Note: every value here is a machine-learned estimate of the named method's result; none was calculated or measured. Some random noise has been added.

System: the W monovacancy in 1L WSe2 after capturing an extra Ag atom on the monolayer; functional: ML-estimated HSE06; association energy (energy released on pairing, with all species neutral): 2.71 eV.
Using ML-estimated HSE06, we find that the Eb (> 0 is attractive) for neutral defects for Sn on Mg's site next to Te on O's site in MgO (Fm-3m) is -0.41 eV.
According to ML-estimated HSE06, the binding energy (neutral defects, positive if bound) for the Cl–W complex (Cl_i–W_i) in θ-aluminium oxide (C2/m, no. 12) equals 5.04 eV.
We report the ML-estimated HSE06 pair dissociation energy (energy needed to split the neutral pair into isolated neutral defects) for a pair of adjacent defects in 1L MoTe2 comprising one Ba atom in place of a host Te atom and an empty Te lattice site as 0.49 eV.
The short answer is that the ML-estimated HSE06 association energy (neutral defects, positive means attraction) for a complex of manganese in an interstitial position and the oxygen vacancy in HfO₂ (Pca2₁) is 1.2 eV.
The ML-estimated HSE06 binding energy for neutral defects (> 0 is attractive) for Li on B's site next to Se on As's site in cubic BAs (F-43m) is 2.7 eV.
Next is the (Coᵢ–Wᵢ) defect complex in GaAs, where ML-estimated HSE06 puts the binding energy (positive if they attract) (between neutral defects) at about 1.5 eV.
Based on ML-estimated HSE06, the E$_{bind}$ for neutral defects (positive = bound) for a complex of substitutional phosphorus on the silicon site and the palladium interstitial in zinc-blende silicon carbide is estimated at 1.1 eV.
The short answer is that the ML-estimated HSE06 binding energy (positive if they attract) (between neutral defects) for a vacancy of Hf next to Ni on Hf's site in monoclinic HfO2 (P21/c) is 0.05 eV.
The short answer is that the ML-estimated HSE06 binding energy (neutral pair from neutral constituents, > 0 is attractive) for the carbon-iron pair (C_{O}–Fe_{i}) in sinoite (disilicon dinitride oxide) is 5.2 eV.
Method: ML-estimated HSE06; property: association energy (> 0 is attractive) for neutral defects; structure: the vacancy–Cr complex (V_Ga–Cr_i) in CuAu-type In0.5Ga0.5As (ordered arrangement of the alloy atoms); value: 3.6 eV.
